Crystal & Space group & Method & Im ε$_{inter}$ at ħω = 0.5 eV \\
\hline
NiPdAu$_{6}$ & P4/mmm & ML-r2SCAN & 65 \\
Ru$_{5}$AlSr$_{4}$ & P2$_{1}$2$_{1}$2 & ML-r2SCAN & 32.1 \\
BiRhTe & P213 & ML-r2SCAN & 14.4 \\
Y$_{2}$Ni$_{3}$IrSi$_{4}$ & P$\bar{4}$m2 & ML-r2SCAN & 43.1 \\
La$_{3}$Po$_{4}$Bi & Pbca & ML-r2SCAN & 10.6 \\
Sc$_{3}$ZnSiIr$_{5}$ & Fmmm & ML-r2SCAN & 52 \\
SrAg4In2Ir & R-3m & ML-r2SCAN & 51 \\
Cu$_{7}$Ga & Fm$\bar{3}$m & ML-r2SCAN & 92 \\